ML estimates for possibly hypothetical materials (not first-principles results)

| crystal | space group | case | theory | remark | result |
|---|---|---|---|---|---|
| BaAg2GeS4 | I-42m | Ag antisite on the Ba site, in the growth that favours it most | ML-r²SCAN with HSE06 band edges | further charges may be stable | energy of defect formation with the Fermi level at the gap centre -0.13 eV |
| body-centered cubic Nb | - | dilute solid solution of iridium | ML-DFT-r2SCAN | - | solution energy referenced to the solute's elemental chemical potential -1.84 eV |
| interface of PbHfO3 with Ba0.5Sr0.5Zr0.25Hf0.75O3 on a (001) BaHf0.75Ti0.25O3 substrate | - | - | an ML model of a dielectric-dependent hybrid with spin–orbit coupling | this method failed a lab check | valence-band offset (first layer minus the second layer) 1.18 eV |
| amorphous Ge44Si29S27 | - | - | ML-r²SCAN+rVV10 | a learned potential made the glass | Young's modulus 70 GPa |
| ZnO/Mg0.125Cd0.0625Zn0.8125O on GaN(0001) | - | - | ML-HSE06 with spin–orbit coupling | this method failed a lab check | valence-band offset (first layer minus the second layer) 0.07 eV |
| KTaO3/Ba0.5Pb0.5Sn0.25Ti0.75O3 on KNbO3(001) | - | - | an ML model of a dielectric-dependent hybrid with spin–orbit coupling | this method failed a lab check | valence-band offset (first layer minus the second layer) -0.69 eV |
| In(101) in contact with PdSi(011) (MnP type) | - | - | ML-r²SCAN+rVV10 | this method failed a lab check | work of separation (WoS) 1.62 J/m^2 |
| Ho(10-10)/triclinic HfZrO4(001) [baddeleyite (001)] | - | - | ML-r²SCAN+rVV10 with HSE06 band edges | this method failed a lab check; 4f levels left out | n-SBH 0.77 eV |
| GeSb3 | Pm-3m | - | ML-r²SCAN+rVV10 | - | elastic shear modulus 25.0 GPa |
| Ca2LaDyO6 | P2_1/c | - | ML-DFT-r2SCAN | - | conduction-band effective mass 3.1 mₑ |
| CaY2Pt6 | P6/mmm | - | ML-DFT-r2SCAN | - | incompressibility 135 GPa |
| Ta–Ba–La–O glass (22.7 at.% Ta, 7.8 at.% Ba, 1.9 at.% La and 67.5 at.% O) | - | - | ML-r²SCAN+rVV10 | a learned potential made the glass | Young's modulus 70 GPa |
| single-layer h-BN/Co(10-10) | - | - | ML-r²SCAN+rVV10 | - | unrelaxed work of adhesion 0.53 J/m^2 |
| LaOS(110) on a cubic GeTe(100) substrate | - | - | ML-r²SCAN+rVV10 with HSE06 band edges | - | valence-band offset (film minus the substrate) -0.43 eV |
| Rb2SrF4 | I4/mmm | - | ML-DFT-r2SCAN | - | E_f -3.40 eV/atom |
| CaRhCu4 | P-6m2 | neutral missing Ca atom, Ca-rich | ML-DFT-r2SCAN | - | formation enthalpy 3.45 eV |